Machine-learning estimates, not calculations

Compound & Method & Remark & Interfacial work of separation [J/m2] \\
\hline
Pm-3n Nb3Ge(111) on R-3m RbSmS2(0001) & ML-predicted r2SCAN+rVV10 & this method failed a lab check: work of separation & 0.4 \\
cubic YbHg(111) on cubic praseodymium dihydride (111) & ML-predicted r2SCAN+rVV10 & - & 1.34 \\
face-centered cubic palladium(100) on half-Heusler yttrium platinum antimonide (110) & ML-predicted r2SCAN+rVV10 & this method failed a lab check: work of separation & 3.07 \\
δ-TaNi$_3$(001) on orthorhombic copper antimony disulfide (001) & ML-predicted r2SCAN+rVV10 & this method failed a lab check: work of separation & 1.93 \\
C2/m Sr2Ru3O10(10-1) on Fd-3m Ge(100) & ML-predicted r2SCAN+rVV10 & this method failed a lab check: work of separation & 2.32 \\
CuPd(110) on Ti-terminated Ti$_2$AlN(0001) & ML-predicted r2SCAN+rVV10 & this method has passed no lab check, and failed one on pairs that react & 4.99 \\
cubic nickel monoaluminide (110) on face-centered cubic gold(100) & ML-predicted r2SCAN+rVV10 & - & 2.88 \\
cubic zirconium nitride (100) on hexagonal titanium diboride (10$\bar{1}$1) & ML-predicted r2SCAN+rVV10 & - & 2.27 \\
chromium(110) on TiSi-terminated pentatitanium trisilicide (0001) & ML-predicted r2SCAN+rVV10 & this method has passed no lab check, and failed one on pairs that react & 3.66 \\
cubic sodium bromide (110) on rhombohedral RbHoSe$_2$(10$\bar{1}$4) & ML-predicted r2SCAN+rVV10 & - & 0.42 \\
MAX-phase Zr$_2$InN(0001) on trigonal MgBe$_2$N$_2$(0001) & ML-predicted r2SCAN+rVV10 & this method failed a lab check: work of separation & 1.38 \\
hexagonal dihafnium sulfide (10$\bar{1}$2) on hexagonal vanadium aluminum carbide (0001) & ML-predicted r2SCAN+rVV10 & - & 3.7 \\
Pbcn W2C(111) on P63/mmc VP(10-10) & ML-predicted r2SCAN+rVV10 & - & 3.54 \\
ζ-Fe2N-type ditungsten carbide (101) on rhombohedral indium monoselenide (0001) & ML-predicted r2SCAN+rVV10 & this method failed a lab check: work of separation & 1.95 \\
trigonal titanium ditelluride (0001) on tetragonal hafnium dihydride (101) & ML-predicted r2SCAN+rVV10 & - & 0.81 \\
tetragonal copper aluminum disulfide (110) on monoclinic copper germanium sulfide (010) & ML-predicted r2SCAN+rVV10 & - & 1.45 \\